formula	space group	case	functional	remark	result
CsCrP₂TeSe₆	C2, no. 5	-	ML-HSE06	-	predicted band gap 2.1 eV
interface of Ga₀.₅₆₂₅In₀.₄₃₇₅As with AlSb₀.₁₈₇₅As₀.₈₁₂₅ on InP(001)	-	-	ML-HSE06+SOC	this method failed a lab check	conduction-band edge of AlAs₀.₈₁₂₅Sb₀.₁₈₇₅ above that of In₀.₄₃₇₅Ga₀.₅₆₂₅As 0.6 eV
Ti₂Ni₂As₃	Cmcm, no. 63	-	ML-r²SCAN	-	ΔEf -0.7 eV/atom
K₂U₂PuTe₆	C2/m, no. 12	-	ML-r²SCAN+rVV10	-	predicted band gap 0.0 eV
amorphous tungsten-selenium (26 at.% W and 74 at.% Se)	-	-	ML-r²SCAN with HSE06's shift	a learned potential made the glass; this method failed a lab check	predicted optical band gap (Tauc) 1.7 eV
GeVO₄	I4₁md, no. 109	-	ML-r²SCAN	-	shear modulus μ 142 GPa
Ta₂Rh₅Al	Pbam, no. 55	-	ML-r²SCAN	-	bulk elastic modulus 256 GPa
SiAsSe3	R-3	(3-2-12) surface, from the bulk band edges	ML-HSE06	-	VBM depth below vacuum 5.7 eV
zircon-type erbium phosphate	-	F(O) defect, in the growth environment that most promotes this defect	ML-r²SCAN with HSE06 band edges	further charges may be stable	formation energy (EF = Eg/2) 1.5 eV
amorphous La46Al30Ta24 oxide	-	-	ML-HSE06	a learned potential made the glass	predicted bandgap with tail states 5.2 eV
Na2Ga4Ge6Pb7O27	P-1	-	ML-r²SCAN	-	ΔEf -1.7 eV/atom
scandium(III) sulfide	Immm, no. 71	(011) surface	ML-r²SCAN+rVV10	-	VBM depth below vacuum 6.4 eV